Estimates for ideal, clean interfaces

When Im-3m Nb(110) on Pn-3m SiC2N4(110) is calculated with ML-predicted r2SCAN+rVV10 (remark: this method failed a lab check: work of separation), the ideal work of separation (W_sep) is 1.18 J/m².